film of crystalline Ti3LuC4 on a-Al2O3 / ML-r2SCAN (remark: a learned potential made the glass; this method failed a lab check) / effective gate work function φm,eff: 3.63 eV